# Output of a DFT surrogate for possibly hypothetical materials (not first-principles results)

Task: estimate the ML-r²SCAN result for the (10-10) surface plane of La3FeAlS7 (lanthanum iron aluminum sulfide) in P63.
Answer: surface energy 0.7 J/m2